Predictions of a model fitted to DFT for materials that may not exist (not calculations).

LuSi/AlGaN2(0001) was studied in ML-r²SCAN with HSE06 band edges (remark: this method failed a lab check), where its n-type barrier height equals 0.95 eV. Hf2Cu/Si(100), with Te segregated at the interface was studied in ML-r²SCAN with HSE06 band edges (remark: this method failed a lab check), where its n-type barrier height equals 0.26 eV. Within ML-r²SCAN with HSE06 band edges, ScRu/Si(100), with Ti segregated at the interface (remark: this method failed a lab check) is found to have an n-type barrier height of 0.30 eV. NiSi/Ge(111) was studied in ML-r²SCAN with HSE06 band edges (remark: this method failed a lab check), where its n-type barrier height equals 0.62 eV. Within ML-r²SCAN with HSE06 band edges, Ni4B3/GaN(0001) (remark: this method failed a lab check) is found to have an n-type barrier height of 1.34 eV. Mo3Os/β-Ga2O3(-201) was studied in ML-r²SCAN with HSE06 band edges (remark: this method failed a lab check), where its n-type barrier height equals 0.09 eV. Within ML-r²SCAN with HSE06 band edges, Y5Ge3 on InGaP2(001) (remark: this method failed a lab check) is found to have an n-type barrier height of 0.56 eV. BePd on H-terminated diamond(111) was studied in ML-r²SCAN with HSE06 band edges (remark: this method failed a lab check), where its n-type barrier height equals 4.76 eV. ScNi2Ga on CdZnTe2(001) was studied in ML-r²SCAN with HSE06 band edges (remark: this method failed a lab check), where its n-type barrier height equals 0.37 eV. RuZn3/BeTe(001) was studied in ML-r²SCAN with HSE06 band edges (remark: this method failed a lab check), where its n-type barrier height equals 1.80 eV. Within ML-r²SCAN with HSE06 band edges, CaAu5/ZnO(10-10) (remark: this method failed a lab check) is found to have an n-type barrier height of -0.15 eV. Hf5Ge3 on AlGaAs2(001) was studied in ML-r²SCAN with HSE06 band edges (remark: this method failed a lab check), where its n-type barrier height equals 0.85 eV. Within ML-r²SCAN with HSE06 band edges, CrB2/SiGe(100) (remark: this method failed a lab check) is found to have an n-type barrier height of 0.71 eV. Within ML-r²SCAN with HSE06 band edges, Pt3Pb/c-BN(001) (remark: this method failed a lab check) is found to have an n-type barrier height of 3.49 eV. PdGa5/GaSb(100) was studied in ML-r²SCAN with HSE06 band edges (remark: this method failed a lab check), where its n-type barrier height equals 0.44 eV. Within ML-r²SCAN with HSE06 band edges, ScIn3 on Si(111), with segregated Se (remark: this method failed a lab check) is found to have an n-type barrier height of 0.27 eV. PdGa/GaN(0001) was studied in ML-r²SCAN with HSE06 band edges (remark: this method failed a lab check), where its n-type barrier height equals 1.16 eV. Nb3Ir/ZnO(10-10) was studied in ML-r²SCAN with HSE06 band edges (remark: this method failed a lab check), where its n-type barrier height equals -0.13 eV. Within ML-r²SCAN with HSE06 band edges, Er2Pt on SiGe(001) (remark: this method failed a lab check; 4f levels left out) is found to have an n-type barrier height of 0.32 eV. RhPb2 on 3C-SiC(001) was studied in ML-r²SCAN with HSE06 band edges (remark: this method failed a lab check), where its n-type barrier height equals 0.72 eV. Ti3AlC2/GaP(100) was studied in ML-r²SCAN with HSE06 band edges (remark: this method failed a lab check), where its n-type barrier height equals 0.92 eV. YAg/Si(110), with In segregated at the interface was studied in ML-r²SCAN with HSE06 band edges (remark: this method failed a lab check), where its n-type barrier height equals 0.40 eV. Hf5Sn3/β-Ga2O3(100) was studied in ML-r²SCAN with HSE06 band edges (remark: this method failed a lab check), where its n-type barrier height equals 0.12 eV. Pd5In3/InAlAs2(001) was studied in ML-r²SCAN with HSE06 band edges (remark: this method failed a lab check), where its n-type barrier height equals 0.64 eV. YIn3/AlSb(001) was studied in ML-r²SCAN with HSE06 band edges (remark: this method failed a lab check), where its n-type barrier height equals 0.64 eV. TiRh3/GaAs(110) was studied in ML-r²SCAN with HSE06 band edges (remark: this method failed a lab check), where its n-type barrier height equals 0.58 eV. Zr2Pd/AlP(001) was studied in ML-r²SCAN with HSE06 band edges (remark: this method failed a lab check), where its n-type barrier height equals 0.40 eV. LaTe/4H-SiC(000-1) was studied in ML-r²SCAN with HSE06 band edges (remark: this method failed a lab check), where its n-type barrier height equals 2.61 eV. Within ML-r²SCAN with HSE06 band edges, NiSi2/AlGaN2(0001) (remark: this method failed a lab check) is found to have an n-type barrier height of 1.35 eV. NbRh/β-Ga2O3(-201) was studied in ML-r²SCAN with HSE06 band edges (remark: this method failed a lab check), where its n-type barrier height equals -0.05 eV. Au3Cu on diamond(111) was studied in ML-r²SCAN with HSE06 band edges (remark: this method failed a lab check), where its n-type barrier height equals 4.06 eV. SnP3/GaN(000-1) was studied in ML-r²SCAN with HSE06 band edges (remark: this method failed a lab check), where its n-type barrier height equals 0.24 eV.